Estimates for ideal, clean interfaces

Crystal	Theory	Ideal work of separation [J/m^2]
P63/mmc Ti2GaN(0001) on C2/m Pt3Si(110)	ML-estimated r2SCAN+rVV10	5.34